These calculated values have been blurred a little, so none is exact.

Density functional theory with approximate HSE puts the metastable transition level below conduction band (-5/-6) for W on Hf's site next to a vacancy of Hf in HfZrO4 (Pc, an ordered alloy) (remark: W_Hf–v_Hf(-5) may not be converged; W_Hf–v_Hf can rearrange into a lower defect; a level of W_Hf–v_Hf may be missing) at 0.01 eV.
The value we adopt for the approximate r²SCAN solute-vacancy binding energy (positive if they attract) of gold-vacancy-assisted migration of gold-site indium in fcc gold is 0.18 eV.
When C_As or C_P at the In0.5Ga0.5P/GaAs(001) interface (1.56 x 10^14 cm^-2) is treated with approximate HSE, the segregation energy (from the interior of GaAs) is about 0.10 eV.
Approximate HSE06+SOC predicts the hole barrier from the first layer into the second for the In0.0625Al0.6875Ga0.25As–AlAs heterointerface, (001) orientation, at the in-plane lattice constant of GaAs to be 0.13 eV.
Estimated valence offset (film less substrate) for the InGaSb2(100) (P-4m2) [zincblende (110)]/CuGaS2(110) (I-42d) heterojunction (approximate r2SCAN+rVV10 with HSE06 band edges): 1.56 eV.
The entry for Hf migration by the interstitial mechanism in SiC (P63mc, 4H, charge 0) (remark: The lowest form's or the saddle's largest moves, in the smaller cell and then in HSE06, add up to over 0.8 Å, so HSE06's value is less sure) records the approximate r²SCAN migration barrier (within the (0 0 1) plane) as 1.9 eV.
The value we adopt for the approximate HSE metastable transition level above valence band (+1/0) of C on O's site next to a vacancy of O in bixbyite In2O3 (Ia-3) is about 2.07 eV.
The approximate r²SCAN number for the energy relative to the main interface site (as an interstitial, in the interface) of Cu as an interstitial at the interface of Si0.75Ge0.25 on Si(001) (1.69×10¹⁴ per cm²) (remark: the alloy is an ordered stand-in) is 0.01 eV.
In this work, the lowest energy found relative to the nearest pair (charge -1, 3.22 Å apart) for N on O's site next to Y on Al's site in alpha-Al2O3 (R-3c) at the approximate r²SCAN level is about -0.5 eV.
